Machine-learning estimates, not calculations

Task: estimate the ML-predicted HSE06 result for a Be substitutional on Ca neighboring interstitial O in α-CaF$_{2}$ (remark: shallow levels aren't counted).
Answer: charge-state transition level (-/2-) referenced to the VBM 4.7 eV

Q: What does estimated HSE06 give for an Y substitutional on Zn neighboring interstitial vanadium in zincblende ZnS (remark: shallow levels aren't counted)?
A: The donor ionization energy (+/0) is 0.75 eV.

Task: estimate the estimated HSE06 result for a Sc substitutional on Hf neighboring a Si substitutional on Hf in ferroelectric orthorhombic HfO$_{2}$.
Answer: pair binding energy (energy cost of separating the pair) for Sc$_{\mathrm{Hf}}^{×}$ + Si$_{\mathrm{Hf}}^{•}$ → (Sc$_{\mathrm{Hf}}$–Si$_{\mathrm{Hf}}$)$^{•}$ 0.37 eV

Q: What does ML-estimated HSE06 give for an Ag substitutional on Al neighboring a Zr substitutional on Al in α-Al$_{2}$O$_{3}$ (remark: shallow levels aren't counted)?
A: The acceptor ionization energy (0/-) is 1.76 eV.

Task: estimate the surrogate HSE06 result for a S substitutional on As neighboring interstitial O in cubic BAs (remark: shallow levels aren't counted).
Answer: charge-state transition level (+/-) referenced to the VBM 1.62 eV

Q: What does ML-predicted HSE06 give for a Si substitutional on Hf neighboring a Ta substitutional on Zr in monoclinic HfZrO$_{4}$ (Pc, monoclinic) (ordered alloy)?
A: The pair binding energy (energy cost of separating the pair) for Si$_{\mathrm{Hf}}^{×}$ + Ta$_{\mathrm{Zr}}^{•}$ → (Si$_{\mathrm{Hf}}$–Ta$_{\mathrm{Zr}}$)$^{•}$ is 0.33 eV.

Task: estimate the ML-HSE06 result for a Si substitutional on Ge neighboring interstitial Cu in alpha-quartz GeO$_{2}$.
Answer: pair binding energy (energy cost of separating the pair) for Si$_{\mathrm{Ge}}^{×}$ + Cu$_{\mathrm{i}}^{•}$ → (Si$_{\mathrm{Ge}}$–Cu$_{\mathrm{i}}$)$^{•}$ 0.03 eV

Task: estimate the surrogate HSE06 result for a Be substitutional on Si neighboring a Cl substitutional on O in sinoite (Si$_{2}$N$_{2}$O).
Answer: pair binding energy (energy cost of separating the pair) for neutral defects 6.35 eV

Q: What does surrogate HSE06 give for a Li substitutional on Ga neighboring a Ga-site vacancy in GaAs (remark: shallow levels aren't counted)?
A: The charge-state transition level (-/2-) under the CBM is 0.69 eV.

Q: What does estimated HSE06 give for an In substitutional on Be neighboring interstitial Cu in wurtzite BeO (P6$_{3}$mc, hexagonal) (remark: shallow levels aren't counted)?
A: The charge-state transition level (-/2-) referenced to the VBM is 8.33 eV.

Q: What does ML-predicted HSE06 give for substitutional Mg neighboring substitutional S in Si?
A: The pair binding energy (energy cost of separating the pair) for Mg$_{\mathrm{Si}}$′ + S$_{\mathrm{Si}}^{••}$ → (Mg$_{\mathrm{Si}}$–S$_{\mathrm{Si}}$)$^{•}$ is 2.26 eV.

Task: estimate the ML-estimated HSE06 result for a F substitutional on O neighboring a Li substitutional on Sn in rutile SnO$_{2}$.
Answer: pair binding energy (energy cost of separating the pair) for F$_{\mathrm{O}}^{•}$ + Li$_{\mathrm{Sn}}$′ → (F$_{\mathrm{O}}$–Li$_{\mathrm{Sn}}$)$^{×}$ 1.44 eV